Values estimated by a neural network for real and hypothetical materials (not calculations)

[ML-r²SCAN] orthorhombic Cr2 Ge5 Nb4 [Ibam, No. 72], Cr–Nb exchange defect, charge: 0: energy to exchange two nearby atoms = 0.5 eV